Estimated by a model fitted to DFT

Formula	Method	Remark	Work of separation [J/m²]
tetragonal Pd4Se(110) deposited on cubic Ir(110)	surrogate r2SCAN+rVV10	-	4.65
cubic ZrRh3(100) deposited on cubic Cu3TaSe4(110)	surrogate r2SCAN+rVV10	this method failed a lab check: work of separation	2.24
P-3m1 PtTe2(0001) on C2/m As2Te3(001)	surrogate r2SCAN+rVV10	this method failed a lab check: work of separation	0.34
hexagonal Mo2GaC(10-10) deposited on rhombohedral B6As(10-11)	surrogate r2SCAN+rVV10	this method failed a lab check: work of separation	1.86